Surrogate-model predictions for known or invented materials (not first-principles results)

ML-r²SCAN predicts that CsLi2Nb3TeO12 (space group P212121, orthorhombic) has an electronic permittivity of 4.20.